# ML estimates for known or invented materials (not simulated directly)

When WPd3 (space group Pmmn) is calculated with ML-r2SCAN, the mean linear thermal expansion at 300 K is 9.3 ppm/K.
When the Nb(110)/1L-α-In2Se3 (tetrahedral In down) contact is calculated with ML-r2SCAN+rVV10, the unrelaxed work of separation is 5.50 J/m².